{"compound": "LiAlGe(110) on Te(101̄0)", "method": "ML-r2SCAN+rVV10", "remark": "this method failed a lab check", "work of separation per unit area [J m-2]": 1.0}
{"compound": "RbLuS₂(0001) on triclinic HfZrO₄(101) [baddeleyite (-101)]", "method": "ML-r2SCAN+rVV10", "remark": "this method failed a lab check", "work of separation per unit area [J m-2]": 0.3}
{"compound": "C2/m BaBiO3(111) on Im-3m Na(100)", "method": "ML-r2SCAN+rVV10", "remark": "this method failed a lab check", "work of separation per unit area [J m-2]": 2.0}
{"compound": "Pca21 HfO2(110) on I-42d CdSnP2(110)", "method": "ML-r2SCAN+rVV10", "remark": "this method failed a lab check", "work of separation per unit area [J m-2]": 1.0}
{"compound": "ThCl₄(001) on Ta₆S(101̄)", "method": "ML-r2SCAN+rVV10", "remark": "this method failed a lab check", "work of separation per unit area [J m-2]": 1.1}
{"compound": "AgCl(100) on TiB₂(101̄2)", "method": "ML-r2SCAN+rVV10", "remark": "this method failed a lab check", "work of separation per unit area [J m-2]": 2.4}
{"compound": "Cmcm SnSe(010) on P-3m1 CaI2(0001)", "method": "ML-r2SCAN+rVV10", "remark": "this method failed a lab check", "work of separation per unit area [J m-2]": 0.2}
{"compound": "Pnma Fe3C(010) on P63/mmc V2AlC(0001)", "method": "ML-r2SCAN+rVV10", "remark": "this method failed a lab check", "work of separation per unit area [J m-2]": 5.2}
{"compound": "IrF₃(101̄4) on Y₃Al₅O₁₂(110)", "method": "ML-r2SCAN+rVV10", "remark": "this method failed a lab check", "work of separation per unit area [J m-2]": 3.3}
{"compound": "Co₂FeAl(100) on V₃Si(110)", "method": "ML-r2SCAN+rVV10", "remark": "this method failed a lab check", "work of separation per unit area [J m-2]": 6.1}
{"compound": "CuInS₂(103) on In(110)", "method": "ML-r2SCAN+rVV10", "remark": "this method failed a lab check", "work of separation per unit area [J m-2]": 1.0}
{"compound": "LuNbO₄(010) on Ba₂ZnBi₂(110)", "method": "ML-r2SCAN+rVV10", "remark": "this method failed a lab check", "work of separation per unit area [J m-2]": 0.6}